Rough figures, taken from calculations and perturbed at random

approximate HSE06 predicts that the P_Si-P_Si complex in hafnon, HfSiO4 has a charge-conserving binding energy for P_Si(-1) + P_Si(-1) → P_Si–P_Si(-2) of -0.42 eV.
approximate HSE06 predicts that a single O vacancy in the first coordination shell of F at a site normally held by O in rutile SnO2 has an energy gain upon F_O(+1) + v_O(+2) → F_O–v_O(+3) of -0.57 eV.
approximate r2SCAN predicts that the +4 state of Zr interstitial in TiO2 (I41/amd) (anatase) has a migration enthalpy (in all three dimensions) of 2.18 eV.
approximate HSE06 predicts that Ca on Hf's site next to Ti on Hf's site in monoclinic HfO2 (remark: the host may rearrange around Ca_Hf–Ti_Hf(0)) has a transition level above valence band (0/-2) of 1.11 eV.